Properties predicted by machine learning for known or invented materials (not first-principles results).

| Compound | Symmetry | Method | Result |
|---|---|---|---|
| Ir6As2O | C2/m | ML-r2SCAN meta-GGA | elastic tensor component C$_{11}$ 363 GPa |
| HfTi$_{5}$Al$_{3}$ | P6$_{3}$/mcm | ML-r2SCAN meta-GGA | mean interband ε″ (800–2500 nm) 32 |
| tantalum monoboride | Cmcm | ML-r2SCAN meta-GGA | interband contribution to ε$_{2}$ at 0.75 eV 32 |
| AlGaAs (Al fraction 0.0625)/GaP heterojunction, (110) orientation, at the in-plane lattice constant of GaAs | - | ML-HSE06+SOC | estimated band gap of the first layer 1.4 eV |